ML-DFT (r2SCAN) gives an orthorhombic Mg₂Ir₂Sn(110) slab (space group Immm, #71) a specific surface energy of 1.2 J m⁻². ML-r²SCAN+rVV10 gives a tetragonal Sm₂PbTe(100) slab (space group I4₁/amd, #141) a specific surface energy of 0.7 J m⁻². ML-DFT (r2SCAN) gives the (01-15) surface of Er2CTe (space group R-3m) a specific surface energy of 0.8 J m⁻². ML-DFT (r2SCAN) predicts that a rhombohedral ZnIn₄P₄Te(112̄0) slab (space group R3m, #160) has a specific surface energy of 0.6 J m⁻². ML-r²SCAN+rVV10 gives the (10-10) surface of Zr3TeS5 (space group P31m) a specific surface energy of 0.7 J m⁻². ML-DFT (r2SCAN) gives a cubic PmLa(310) slab (space group Pm3̄m, #221) a specific surface energy of 0.8 J m⁻². ML-DFT (r2SCAN) predicts that the (100) surface of TlLaSiS4 (space group P21) has a specific surface energy of 0.2 J m⁻². ML-DFT (r2SCAN) predicts that a trigonal PrAl₂Si₂(101̄1) slab (space group P3̄m1, #164) has a specific surface energy of 0.9 J m⁻². ML-DFT (r2SCAN) predicts that a tetragonal Ti₂CrAg(102) slab (space group P4/mmm, #123) has a specific surface energy of 1.8 J m⁻². ML-DFT (r2SCAN) predicts that the (112) surface of Sr2PdAu3Zn4 (space group P-4m2) has a specific surface energy of 0.8 J m⁻². ML-DFT (r2SCAN) predicts that the (010) surface of S3TeO8 (space group Cm) has a specific surface energy of 0.3 J m⁻². ML-DFT (r2SCAN) gives a rhombohedral LaNiPdGa(112̄0) slab (space group R3m, #160) a specific surface energy of 1.2 J m⁻². ML-r²SCAN+rVV10 gives a rhombohedral Li₂SnHgI₃Br₃(011̄5) slab (space group R3, #146) a specific surface energy of 0.2 J m⁻². ML-r²SCAN+rVV10 predicts that a monoclinic In₃SbTe₃(511) slab (space group Cm, #8) has a specific surface energy of 0.5 J m⁻². ML-r²SCAN+rVV10 gives an orthorhombic CuRhSnS₄(001) slab (space group Imma, #74) a specific surface energy of 0.9 J m⁻². ML-DFT (r2SCAN) predicts that a rhombohedral Bi₂Mn₂Pt₁₅(112̄3) slab (space group R3̄m, #166) has a specific surface energy of 1.4 J m⁻².